# Properties predicted by machine learning for real and hypothetical materials

Ir7Ni3 [P2221] | ML-r2SCAN | bulk modulus B: 319 GPa
Be3V12GeB9 [Pmma] | ML-r2SCAN | bulk modulus B: 246 GPa
Mn3Pt12Au [P4/mmm] | ML-r2SCAN | bulk modulus B: 228 GPa
Ca16In3Ga2Si2Ge9 [R-3m] | ML-r2SCAN | bulk modulus B: 44.9 GPa
Zr2Ta2Al5Ge3N5 [P1] | ML-r2SCAN | bulk modulus B: 160 GPa
InSc6Se5 [Imm2] | ML-r2SCAN | bulk modulus B: 80 GPa
La3Cu2 [I4/mmm] | ML-r2SCAN | bulk modulus B: 42.7 GPa
Ag2Pb2Ti2O9 [P-3c1] | ML-r2SCAN | bulk modulus B: 130 GPa
NbMoIr2 [P4/mmm] | ML-r2SCAN | bulk modulus B: 307 GPa
Sr2ZnCo9RuO20 [Imma] | ML-r2SCAN | bulk modulus B: 172 GPa
CrCoRuAl [F-43m] | ML-r2SCAN | bulk modulus B: 207 GPa
Zr3SbAs2 [P213] | ML-r2SCAN | bulk modulus B: 117 GPa
YV2Pd3Ru2 [Pnma] | ML-r2SCAN | bulk modulus B: 171 GPa
Ba4Sr4Cu7CoO24 [Cm] | ML-r2SCAN | bulk modulus B: 121 GPa
K4P2S6 [P21/c] | ML-r²SCAN+rVV10 | bulk modulus B: 18.0 GPa
Tl2ThSe3 [C2/m] | ML-r²SCAN+rVV10 | bulk modulus B: 34.5 GPa
Ni2Ga3Sb [R3m] | ML-r2SCAN | bulk modulus B: 111 GPa
K5YF8 [Pmmm] | ML-r2SCAN | bulk modulus B: 35.4 GPa
Mg7CoNi2Ag21Ge21 [Ia-3d] | ML-r2SCAN | bulk modulus B: 84 GPa
Hf2Ni3Ru3 [Pmmm] | ML-r2SCAN | bulk modulus B: 221 GPa
Sr3FeB6O13 [Cmcm] | ML-r2SCAN | bulk modulus B: 119 GPa
W2IrN [P-6m2] | ML-r2SCAN | bulk modulus B: 367 GPa
CaOs2B2 [Fddd] | ML-r2SCAN | bulk modulus B: 183 GPa
lopezite (K2Cr2O7) | ML-r2SCAN | bulk modulus B: 22.4 GPa
TiCuSi [P4/nmm] | ML-r2SCAN | bulk modulus B: 156 GPa
Zr2CuAl5 [P4/mmm] | ML-r²SCAN+rVV10 | bulk modulus B: 116 GPa
Zr2Pd2Pt2GaAl [P3m1] | ML-r2SCAN | bulk modulus B: 169 GPa
LaDyO2Cl2 [P21/m] | ML-r²SCAN+rVV10 | bulk modulus B: 75 GPa
Co5Pd6Ga [P-3m1] | ML-r2SCAN | bulk modulus B: 183 GPa
Pd5Co2Cu [Immm] | ML-r2SCAN | bulk modulus B: 179 GPa
La6As2Te3Se [C2/m] | ML-r²SCAN+rVV10 | bulk modulus B: 66 GPa
Hf12In5NiS4 [P2/m] | ML-r2SCAN | bulk modulus B: 116 GPa